Predictions of a model fitted to DFT for real and hypothetical materials (not simulated directly)

With ML-r2SCAN+rVV10, we obtain for LuRh2 (110) [Fd-3m] deposited on PaAs (100) [Fm-3m] (remark: this method failed a lab check) a W_sep of 3.17 J m-2. Calculations on the (100) YW6S8 surface (No. 63) with an ML model of the study of adsorption in HSE06 (starting from r2SCAN's structures) yield a ΔE_ads(CO) at the HSE06 level of -1.21 eV. Calculations on Sm8Zr3Sn9Ge4 (No. 69) with ML-r2SCAN yield a plasma frequency ω_p of 2.47 eV. Calculations on the interface between TiSb and CdTe (001) with ML-r2SCAN yield an interface energy of 0.52 J m-2. With ML-QSGW, we obtain for RaAl10Ge4B2O19 (No. 188) a predicted VBM–CBM gap of 4.97 eV. Calculations on Li3Nd2(BO3)3 (No. 14) with ML-r2SCAN+rVV10 yield a bulk modulus B_0 of 110 GPa. Calculations on K2AuBr5 (No. 189) with ML-r2SCAN+rVV10 yield a hole effective mass m_p* of 2.02 m₀. With ML-HSE06+SOC, we obtain for an Al0.5Ga0.5As0.9375Sb0.0625/GaP0.6875As0.3125 heterostructure, coherently strained to (001)-oriented AlAs0.1875P0.8125 (remark: this method failed a lab check) an E_v(Al0.5Ga0.5As0.9375Sb0.0625) - E_v(GaAs0.3125P0.6875) of 0.31 eV. Calculations on the (0001) surface of Ba2CdB6O12 (R-3) (from the bulk band edges) with ML-r2SCAN yield a VBM depth below vacuum of 5.64 eV. Calculations on the (110) surface of MgY2SnN4 (I-42m) with ML-r2SCAN yield a surface energy per unit area of 1.40 J m-2. With ML-r2SCAN, we obtain for a single palladium impurity atom in face-centered cubic platinum an enthalpy of dissolution of the solute from its elemental form of -0.21 eV. Calculations on YBi6TiO12 (No. 148) with ML-r2SCAN yield a ħω_p (r²SCAN) of 1.24 eV. With ML-r2SCAN, we obtain for the (130) surface of Sr2V2O7 (Fdd2) (from the bulk band edges) a VBM depth below vacuum of 7.38 eV. Calculations on amorphous Ge83Al17 oxynitride with 28% N with ML-r2SCAN (remark: a learned potential made the glass) yield a form. energy of -1.78 eV atom⁻¹. Calculations on Li on Te's site in LiCuTe (P4/nmm) with ML-HSE06 (remark: further charges may be stable) yield a (0/−) CTL above the VBM of 0.98 eV. Calculations on La4V4SbTeS11 (No. 12) with ML-r2SCAN yield a rigidity modulus of 35.8 GPa.